Approximate values from a learned model for materials that may not exist:

* H$_{2}$O$_{10}$U$_{3}$ (space group No. 2): ML-DFT (r2SCAN) V/N 14.2 Å3/atom